Values estimated by a neural network for materials that may not exist.

| Crystal | Theory | Remark | Material density [g/cm³] |
|---|---|---|---|
| amorphous 31.6Al₂O₃–38.2SiO₂–30.3MgO (mol%) | ML-r2SCAN+rVV10 | a learned potential made the glass | 2.85 |
| amorphous 66.7Al₂O₃–33.3WO₃ (mol%) | ML-r2SCAN+rVV10 | a learned potential made the glass | 4.28 |
| Ni₅₈Ti₃₄Co₈ glass | ML-DFT-r2SCAN | a learned potential made the glass | 7.39 |
| amorphous 52.7Ga₂O₃–26SnO₂–21.4TiO₂ (mol%) | ML-r2SCAN+rVV10 | a learned potential made the glass | 5.37 |
| amorphous Sb5Se66Ge29 | ML-r2SCAN+rVV10 | a learned potential made the glass | 4.27 |
| amorphous 65.9SiO₂–12.8Al₂O₃–9.1Y₂O₃–12.2GeO₂ (mol%) | ML-r2SCAN+rVV10 | a learned potential made the glass | 3.05 |
| amorphous As21Se69Te10 | ML-r2SCAN+rVV10 | a learned potential made the glass | 4.51 |
| amorphous 62.1SnO₂–31In₂O₃–6.9Ga₂O₃ (mol%) | ML-r2SCAN+rVV10 | a learned potential made the glass | 6.63 |
| Ni₄₉Ti₂₁P₁₆Si₁₄ glass | ML-DFT-r2SCAN | a learned potential made the glass | 6.47 |
| amorphous 63ZnO–28TiO₂–9ZrO₂ (mol%) | ML-r2SCAN+rVV10 | a learned potential made the glass | 5.11 |
| amorphous 34.2Nb₂O₅–40.3SiO₂–25.5GeO₂ (mol%) | ML-r2SCAN+rVV10 | a learned potential made the glass | 3.48 |
| amorphous Fe41Si32B27 oxide | ML-r2SCAN+rVV10 | a learned potential made the glass | 3.04 |
| amorphous 81.6SiO₂–7.3Al₂O₃–4.5B₂O₃–6.7TiO₂ (mol%) | ML-r2SCAN+rVV10 | a learned potential made the glass | 2.30 |
| Mg₅₂La₄₈ glass | ML-DFT-r2SCAN | a learned potential made the glass | 4.30 |
| amorphous 35.1Al₂O₃–47.3SrO–17.6WO₃ (mol%) | ML-r2SCAN+rVV10 | a learned potential made the glass | 4.19 |
| amorphous 67.8TiO₂–9.3Nb₂O₅–16.4SiO₂–6.6SrO (mol%) | ML-r2SCAN+rVV10 | a learned potential made the glass | 3.84 |
| amorphous Ge₃₃Sn₂₀Se₄₇ | ML-r2SCAN+rVV10 | a learned potential made the glass | 5.17 |
| amorphous La₂Te₄₇S₅₁ | ML-r2SCAN+rVV10 | a learned potential made the glass | 4.27 |
| amorphous As₃₉S₄₄Se₁₇ | ML-r2SCAN+rVV10 | a learned potential made the glass | 3.47 |
| amorphous Ga41Te59 | ML-r2SCAN+rVV10 | a learned potential made the glass | 5.36 |
| amorphous Ge₀.₈₄Ta₀.₁₆O₀.₀₉₉N₁.₃₂ | ML-r2SCAN+rVV10 | a learned potential made the glass | 5.78 |
| amorphous 48.1In₂O₃–34.1WO₃–17.8ZnO (mol%) | ML-r2SCAN+rVV10 | a learned potential made the glass | 6.86 |
| amorphous 92ZrO₂–8SiO₂ (mol%) | ML-r2SCAN+rVV10 | a learned potential made the glass | 5.28 |
| amorphous Co76Hf13Si11 | ML-DFT-r2SCAN | a learned potential made the glass | 9.72 |